Rough figures, taken from calculations and perturbed at random

β-SiC, one C atom in place of a host Si atom directly beside a vacant Si site by approximate HSE06 (remark: C_Si–v_Si(+1) can rearrange into a lower defect; C_Si–v_Si can rearrange into a lower defect) -> thermodynamic +1/0 level above the valence band 0.66 eV